A fitted model's guesses for materials that may not exist (not first-principles results).

Within ML-HSE06, Ba9Ca25Zn2CrO37 (P-1) is found to have a birefringence Δn of 0.016. SrV(BO3)2 (R-3) was studied in ML-HSE06, where its birefringence Δn equals 0.232. Within ML-r2SCANh, of the electrons alone, at long wavelengths, ordered CaTe0.5S0.5 (Pna21) is found to have a birefringence Δn of 0.030. La4N2S3 (C2/m) was studied in ML-HSE06, where its birefringence Δn equals 0.068. Sr2GeSe2S2 (P21/m) was studied in ML-r2SCAN and r2SCAN+rVV10, where its birefringence Δn equals 0.086. Within ML-r2SCAN+U and HSE06, Sr2NiNb2O8 (C2/c) is found to have a birefringence Δn of 0.054. Within ML-PBEsol+U, Y2U2O7 (Fd-3m) is found to have a birefringence Δn of 0.009. Within ML-HSE06, Y4N2S3 (C2/m) is found to have a birefringence Δn of 0.055. Within ML-PBE0, of the electrons alone, at long wavelengths, Ag7Pt6F31 (R-3) is found to have a birefringence Δn of 0.026. Within ML-HSE06, Ra2MgGa2As4 (C2/m) is found to have a birefringence Δn of 0.267. Within ML-r2SCAN+U and HSE06, V2FeSi2Sn2O11 (P-1) is found to have a birefringence Δn of 0.121. LiReO2N5 (P21/c) was studied in ML-HSE06, where its birefringence Δn equals 0.418.